Estimated by a model fitted to DFT

We ran ML-predicted r2SCAN+rVV10 on Nb(111) [Im-3m] deposited on ZrRu(100) [Pm-3m] and found that its work of separation is 5.15 J/m².

When Fe2B(101) [I4/mcm] deposited on CuInO2(01-12) [R-3m] is calculated with ML-predicted r2SCAN+rVV10 (remark: this method failed a lab check: work of separation), the work of separation is 1.55 J/m².

We ran ML-predicted r2SCAN+rVV10 on RuP2(010) [Pnnm] deposited on SrAu2O4(110) [I41/a] and found that its work of separation is 2.64 J/m².

When HfIr3(100) [Pm-3m] deposited on Cs2S3(010) [Cmc21] is calculated with ML-predicted r2SCAN+rVV10 (remark: this method failed a lab check: work of separation), the work of separation is 1.74 J/m².

When Pt2Si(100) [I4/mmm] deposited on AlN(10-10) [P63mc] is calculated with ML-predicted r2SCAN+rVV10 (remark: this method failed a lab check: work of separation), the work of separation is 2 J/m².

When I41/amd Mo2N(101) on P42/mnm V8N(100) is calculated with ML-predicted r2SCAN+rVV10, the work of separation is 5.56 J/m².

We ran ML-predicted r2SCAN+rVV10 on Ni(111) on SiC(10−10) (4H structure) (remark: this method failed its lab check) and found that its work of separation is 3.6 J/m².

We ran ML-predicted r2SCAN+rVV10 on TiGe2(010) [Fddd] deposited on Ti2GaN(0001) [P63/mmc] and found that its work of separation is 4.16 J/m².

We ran ML-predicted r2SCAN+rVV10 on CoSn2(110) [I4/mcm] deposited on Li(110) [Im-3m] and found that its work of separation is 1.89 J/m².

When Ir(111) bonded to cubic perovskite-type SrVO3(110) is calculated with ML-predicted r2SCAN+rVV10 (remark: this method has passed no lab check, and failed one on pairs that react), the work of separation is 1.33 J/m².

We ran ML-predicted r2SCAN+rVV10 on P4mm BaTiO3(100) on Fm-3m LiBr(100) and found that its work of separation is 0.87 J/m².

We ran ML-predicted r2SCAN+rVV10 on Ag(111) bonded to zabuyelite-type Li2CO3(001) (remark: this method failed a lab check: a work of adhesion's change between two substrates) and found that its work of separation is 0.42 J/m².

We ran ML-predicted r2SCAN+rVV10 on NbGe2(0001) [P6222] deposited on Au(100) [Fm-3m] and found that its work of separation is 2.55 J/m².

We ran ML-predicted r2SCAN+rVV10 on MgH2(101) [P42/mnm] deposited on MgMoO4(110) [C2/m] and found that its work of separation is 0.74 J/m².

We ran ML-predicted r2SCAN+rVV10 on Fe2B(101) [I4/mcm] deposited on TaNi3(100) [Pmmn] and found that its work of separation is 4.35 J/m².

We ran ML-predicted r2SCAN+rVV10 on PbTi3O7(100) [P21/m] deposited on Cu2CdSnS4(001) [I-42m] and found that its work of separation is 0.44 J/m².

We ran ML-predicted r2SCAN+rVV10 on VN(100) [Fm-3m] deposited on RbSmS2(0001) [R-3m] (remark: this method failed a lab check: work of separation) and found that its work of separation is 0.23 J/m².

When P21/m ZrTe3(10-1) on P-6m2 TaN(10-10) is calculated with ML-predicted r2SCAN+rVV10, the work of separation is 0.54 J/m².

We ran ML-predicted r2SCAN+rVV10 on C2/m TaSb2(20-1) on Fm-3m NdSe(100) and found that its work of separation is 1.36 J/m².

We ran ML-predicted r2SCAN+rVV10 on HfGe2(010) [Cmcm] deposited on PrAlO3(01-12) [R-3c] (remark: this method failed a lab check: work of separation) and found that its work of separation is 1.59 J/m².

We ran ML-predicted r2SCAN+rVV10 on ScSi(010) [Cmcm] deposited on SrSn(010) [Cmcm] and found that its work of separation is 0.92 J/m².

When P6/mmm YbSi2(11-21) on Fm-3m Ag(110) is calculated with ML-predicted r2SCAN+rVV10, the work of separation is 1.77 J/m².

We ran ML-predicted r2SCAN+rVV10 on InGaO3(0001) [P63/mmc] deposited on K3P(0001) [P63/mmc] and found that its work of separation is 1.02 J/m².

We ran ML-predicted r2SCAN+rVV10 on R-3c Ni3C(10-14) on P63mc Ru7B3(11-20) and found that its work of separation is 4.72 J/m².